Machine-learning estimates, not calculations

Compound & Theory & Remark & Result \\
\hline
P6/mmm ScB2(11-20) on Cmcm ZrSi2(001) & ML-predicted r2SCAN+rVV10 & - & work of separation (WoS) 3.09 J m⁻² \\
Ce(111) on K-ended KMgF3(001) (cubic perovskite structure) & ML-predicted r2SCAN+rVV10 & this method failed a lab check: a work of adhesion's change between two substrates & interfacial cleavage energy 0.63 J m⁻² \\
Cmcm BaPd(010)/I4/mmm TiH$_2$(101) junction & ML-predicted r2SCAN+rVV10 & - & work of separation (WoS) 0.91 J m⁻² \\
Fm-3m Co(111) on I4/mmm MoSi2(110) & ML-predicted r2SCAN+rVV10 & - & work of separation (WoS) 4.23 J m⁻² \\
I41/amd Sn(101) on P3121 Te(10-10) & ML-predicted r2SCAN+rVV10 & this method failed a lab check: work of separation & work of separation (WoS) 0.51 J m⁻² \\
P6$_3$mc BeO(10$\bar{1}$0)/P4/nmm BaHCl(001) junction & ML-predicted r2SCAN+rVV10 & - & work of separation (WoS) 0.85 J m⁻² \\
P6/mmm LaZn$_5$(0001)/Imm2 SrSi$_6$N$_8$(010) junction & ML-predicted r2SCAN+rVV10 & this method failed a lab check: work of separation & work of separation (WoS) 1.93 J m⁻² \\
I4/mmm TiH$_2$(101)/I$\bar{4}$2m Ag$_2$ZnSnS$_4$(001) junction & ML-predicted r2SCAN+rVV10 & this method failed a lab check: work of separation & work of separation (WoS) 0.77 J m⁻² \\
Fm$\bar{3}$m Ir(111)/P6$_3$/mmc Co(0001) junction & ML-predicted r2SCAN+rVV10 & - & work of separation (WoS) 4.83 J m⁻² \\
Immm Nb$_3$B$_4$(001)/R$\bar{3}$ CaPdF$_6$(11$\bar{2}$0) junction & ML-predicted r2SCAN+rVV10 & this method failed a lab check: work of separation & work of separation (WoS) 5.01 J m⁻² \\
Pnma TlAgTe(100) on Fm-3m Rb2O(111) & ML-predicted r2SCAN+rVV10 & - & work of separation (WoS) 0.76 J m⁻² \\
Li(110) on HfSi2(101) (C49 structure) & ML-predicted r2SCAN+rVV10 & this method has passed no lab check, and failed one on pairs that react & interfacial cleavage energy 1.99 J m⁻² \\
C2/m TaSb$_2$(001)/F$\bar{4}$3m TiCoSb(110) junction & ML-predicted r2SCAN+rVV10 & this method failed a lab check: work of separation & work of separation (WoS) 2.75 J m⁻² \\
R$\bar{3}$ ZnPdF$_6$(01$\bar{1}$2)/P4$_2$/mnm MgF$_2$(110) junction & ML-predicted r2SCAN+rVV10 & - & work of separation (WoS) 0.4 J m⁻² \\
Cmcm La$_3$TaO$_7$(100)/Pna2$_1$ CdP$_2$(110) junction & ML-predicted r2SCAN+rVV10 & - & work of separation (WoS) 1.11 J m⁻² \\
Pm-3m TiRu(110) on Cmcm TaB(010) & ML-predicted r2SCAN+rVV10 & - & work of separation (WoS) 5.27 J m⁻² \\
Pm-3m MgAu(111) on P63/mmc Be(0001) & ML-predicted r2SCAN+rVV10 & - & work of separation (WoS) 2.35 J m⁻² \\
Pm$\bar{3}$m Fe$_4$N(111)/Pnnm OsSb$_2$(110) junction & ML-predicted r2SCAN+rVV10 & this method failed a lab check: work of separation & work of separation (WoS) 2.66 J m⁻² \\
Fd-3m SrPd2(100) on Pnma CaSnO3(010) & ML-predicted r2SCAN+rVV10 & this method failed a lab check: work of separation & work of separation (WoS) 2 J m⁻² \\
P2$_1$/c MoO$_2$(100)/Fm$\bar{3}$m Co(100) junction & ML-predicted r2SCAN+rVV10 & - & work of separation (WoS) 2.23 J m⁻² \\
Fm$\bar{3}$m PaN(111)/Im$\bar{3}$m Nb(100) junction & ML-predicted r2SCAN+rVV10 & - & work of separation (WoS) 3.78 J m⁻² \\
P4/mmm FeNi(101) on I41/amd Sn(110) & ML-predicted r2SCAN+rVV10 & - & work of separation (WoS) 2.44 J m⁻² \\
I4/mcm Hf$_2$Si(101)/I4$_1$/amd Sn(110) junction & ML-predicted r2SCAN+rVV10 & - & work of separation (WoS) 2.62 J m⁻² \\
Im-3m V(110) on Fm-3m NiSi2(111) & ML-predicted r2SCAN+rVV10 & - & work of separation (WoS) 3.92 J m⁻² \\